Task: estimate the ML-r2SCAN+rVV10 result for glassy Te-W (47 at.% W, balance Te) (remark: a learned potential made the glass).
Answer: Young's modulus of elasticity 45.6 GPa

Task: estimate the ML-DFT (r2SCAN) result for the interface between Nb₃Ga and a-ZrO₂ (remark: a learned potential made the glass; this method failed a lab check).
Answer: effective work function 3.98 eV

Q: What does ML-DFT (r2SCAN) give for Tl₄Sn₄TeSeO₁₂ (space group C2/m) (remark: without LO-TO splitting)?
A: The highest phonon wavenumber at q = 0 (without LO–TO splitting) is 704 cm⁻¹.

Task: estimate the ML-DFT (r2SCAN) result for Hf₂Mg₄VSi₆Ru₄Rh (space group P31m).
Answer: modulus of rigidity (G) 81 GPa